# Machine-learning estimates for known or invented materials

When the rhombohedral Sr₃P₂O₈(0001)/trigonal BeF₂(101̄0) interface is calculated with ML-r²SCAN+rVV10 with HSE06 band edges, the valence-band edge of the film above that of the substrate is 4.22 eV.